the junction between In0.6875Ga0.3125As0.3125P0.6875 and InAlP (81.25% In) (substrate: Al0.875Ga0.125P(001)) was studied in ML-HSE06 + SOC (remark: this method failed a lab check), where its Ec(In0.8125Al0.1875P) - Ec(In0.6875Ga0.3125As0.3125P0.6875) equals 0.11 eV.
Ca3Sc9Ta7IrRu6 [No. 10] was studied in ML-r²SCAN, where its G equals 40.7 GPa.